Estimated by a model fitted to DFT

## cubic YZn(110) grown on hexagonal TaB2(10-11)
ML-estimated r2SCAN+rVV10 results
work of separation (WoS): 2.94 J/m^2

## P42/mnm CoGa3(111) on Pm-3m TbHg(111)
ML-estimated r2SCAN+rVV10 results
work of separation (WoS): 2.65 J/m^2

## rhombohedral YOF(01-12) grown on cubic CdTe(110)
ML-estimated r2SCAN+rVV10 results
work of separation (WoS): 0.4 J/m^2

## hexagonal Ti(0001) grown on cotunnite-type BaH2(100)
ML-estimated r2SCAN+rVV10 results
remark: this method failed a lab check: work of separation
work of separation (WoS): 1.87 J/m^2